GdKS2 [R-3m, No. 166], vacancy on the S sublattice (V_S)
functional: ML-r2SCAN+rVV10 with HSE06 band edges
remark: further charges may be stable
E(+/0) - E_VBM: 2.9 eV

RbCu2VS4 [Ama2], S vacancy
functional: ML-r2SCAN+rVV10 with HSE06 band edges
remark: further charges may be stable
E(+/0) - E_VBM: 1.1 eV

Sr4AlNbO8 [P21/c], W on Nb's site
functional: ML-HSE06
remark: further charges may be stable
E(+/0) - E_VBM: 3.6 eV

Zr3HfO8 [P-1, No. 2], H at an interstitial site (H_i)
functional: ML-DD-RSH-CAM
remark: further charges may be stable
E(+/0) - E_VBM: 4.9 eV

CaWN2 [P63/mmc], Pd on W's site
functional: ML-HSE06
remark: further charges may be stable
E(+/0) - E_VBM: 0.0 eV

MgCa4Si2N6 [Fddd, No. 70], Sc substituting for Ca (Sc_Ca)
functional: ML-HSE06
remark: further charges may be stable
E(+/0) - E_VBM: 3.1 eV

CoLaO3 [C2/c, No. 15], Cu substituting for O (Cu_O)
functional: ML-HSE06
remark: further charges may be stable
E(+/0) - E_VBM: 1.8 eV

BeMgS2 [I-42d, No. 122], Tl substituting for Mg (Tl_Mg)
functional: ML-r2SCAN with HSE06 band edges
remark: further charges may be stable
E(+/0) - E_VBM: 2.7 eV